| crystal | symmetry | functional | interband ε2 (5 eV) |
|---|---|---|---|
| Ag2 Co2 F7 | P3m1, No. 156 | ML-DFT-r2SCAN | 0.85 |
| Al5 Cr1 Rh1 | P4/mmm, No. 123 | ML-DFT-r2SCAN | 9.5 |
| Mo1 P2 Th3 | Pmc21, No. 26 | ML-DFT-r2SCAN | 10.2 |
| C1 Cu2 Ge4 Ta3 V4 Zr1 | P4mm, No. 99 | ML-DFT-r2SCAN | 11.2 |
| Au4 Rh1 Y1 | F-43m, No. 216 | ML-DFT-r2SCAN | 6.20 |
| TmPdSb | Pnma | ML-DFT-r2SCAN | 8.8 |
| ScRhGa2 | Cmcm | ML-DFT-r2SCAN | 8.5 |
| Mg1 Pt9 V2 | P4/mmm, No. 123 | ML-DFT-r2SCAN | 6.35 |
| Al4 Au3 La2 Zn1 | P-4m2, No. 115 | ML-DFT-r2SCAN | 8.07 |
| Hf1 Mg2 Ti1 | R3m, No. 160 | ML-DFT-r2SCAN | 4.11 |
| Ba1 In9 Li3 | C2/m, No. 12 | ML-DFT-r2SCAN | 2.65 |
| Hf3 Ti1 | Imm2, No. 44 | ML-DFT-r2SCAN | 7.43 |